Machine-learning estimates, not calculations

compound; space group; case; functional; remark; result
fcc aluminum; No. 225; As–vacancy pair moving on the Al sublattice; ML-r2SCAN meta-GGA; -; migration barrier 0.87 eV
diamond cubic silicon; No. 227; Li–Ag defect pair (Li_i–Ag_Si); ML-estimated HSE06 hybrid DFT; -; binding energy (positive if they attract) (Ag_Si(0) + Li_i(+1) → Ag_Si–Li_i(+1)) 0.42 eV
alpha-tin monoxide; -; Y–As defect pair (YSn–AsSn); ML-estimated HSE06 hybrid DFT; -; binding energy (positive if they attract) (As_Sn(+1) + Y_Sn(+1) → As_Sn–Y_Sn(+2)) 0.02 eV
monoclinic hafnia; -; Te–Be defect pair (TeO–BeHf); estimated HSE06 hybrid DFT; shallow levels aren't counted; transition level above valence band (+4/+2) 1.43 eV
rhombohedral yttrium oxyfluoride; No. 166; diffusion of interstitial Ta, q=+2; ML-predicted r2SCAN meta-GGA; -; migration barrier 2.04 eV
rutile titanium dioxide; No. 136; Na–Fe defect pair (Na_i–Fe_i); surrogate HSE06 hybrid DFT; -; binding energy (positive if they attract) (Fe_i(+3) + Na_i(+1) → Fe_i–Na_i(+4)) -0.01 eV
WC-type tantalum nitride; No. 187; Hf–vacancy pair moving on the Ta sublattice; ML-predicted r2SCAN meta-GGA; -; migration barrier 4.12 eV
monoclinic zirconium dioxide; -; Y–Ba defect pair (YZr–BaZr); ML-predicted HSE06 hybrid DFT; shallow levels aren't counted; transition level above valence band (0/-1) 0.82 eV
sphalerite zinc telluride; -; Ti–Al defect pair (TiZn–AlZn); ML-estimated HSE06 hybrid DFT; -; binding energy (positive if they attract) (Al_Zn(+1) + Ti_Zn(+2) → Al_Zn–Ti_Zn(+3)) -0.54 eV
wurtzite aluminum nitride; No. 186; P–La defect pair (PAl–LaAl); ML-predicted HSE06 hybrid DFT; -; binding energy (positive if they attract) (La_Al(0) + P_Al(0) → La_Al–P_Al(0)) 0.66 eV
rock-salt magnesium oxide; No. 225; diffusion of interstitial I, q=-1; ML-estimated r2SCAN meta-GGA; -; migration barrier 1.7 eV
cuprite (copper(I) oxide); -; La–Ca defect pair (LaCu–CaCu); ML-estimated HSE06 hybrid DFT; -; binding energy (positive if they attract) (Ca_Cu(+1) + La_Cu(+2) → Ca_Cu–La_Cu(+3)) -0.61 eV
wurtzite gallium nitride; -; vacancy–Na defect pair (VGa–NaGa); ML-HSE06 hybrid DFT; shallow levels aren't counted; transition level above valence band (-2/-4) 2.53 eV
ceria (CeO2); Fm-3m; I on O's site next to interstitial Cr; ML-predicted HSE06 hybrid DFT; -; binding energy (positive if they attract) (I_O(-1) + Cr_i(0) → I_O–Cr_i(-1)) 0.66 eV
ordered Hf0.5Zr0.5O2; No. 7; O–Ge defect pair (OHf–GeHf), an ordered alloy; ML-predicted HSE06 hybrid DFT; -; binding energy (positive if they attract) (between neutral defects) 0.63 eV
rhombohedral perovskite LAO; -; Ga–Ga defect pair (GaLa–GaAl); ML-HSE06 hybrid DFT; shallow levels aren't counted; transition level above valence band (+1/0) 0.29 eV